Rough figures, taken from calculations and perturbed at random.

The transition level above valence band (0/-1) that approximate DFT-HSE06 assigns to the sulfur–scandium complex (S_N–Sc_Al) in wurtzite AlN (P63mc) (remark: at or just beyond a band edge in HSE06) is about 5.92 eV.
For the fluorine–yttrium complex (F_O–Y_Hf) in monoclinic HfO2 (P21/c) (remark: at or just beyond a band edge in HSE06), the transition level above valence band (-1/-2) expected from approximate PBE0 is about 6.10 eV.
Applied to the yttrium–vacancy complex (Y_Zr–Vac_O) in monoclinic ZrO2 (P21/c), approximate PBE0 gives the transition level above valence band (+1/0) as 4.4 eV.
As for the hafnium–oxygen complex (Hf_Y–O_i) in cubic Y2O3, the transition level above valence band (+2/+1) with approximate DFT-HSE06 comes out at about 0.33 eV.
